According to ML-DFT (r2SCAN), SrAl2InGaO7 (space group C2/c) has a RI of 1.80.
According to ML-hybrid DFT (HSE06), bismuth(III) arsenate (BiAsO4) (space group Cmmm) has a RI of 2.25.